{"formula": "Y₂Ho₂GeSeS₄", "sg": "#166", "case": "(011̄8) surface plane", "xc": "ML-r²SCAN", "work function [eV]": 3.52}
{"formula": "CaCu₃Ge₂", "sg": "#31", "case": "(010) surface plane", "xc": "ML-r²SCAN", "work function [eV]": 3.96}